Estimated by a model fitted to DFT

Within ML-estimated r²SCAN+rVV10, orthorhombic perovskite YScO3(100) on top of orthorhombic perovskite NaMgF3(001) is found to have a separation work of 2.15 J m-2.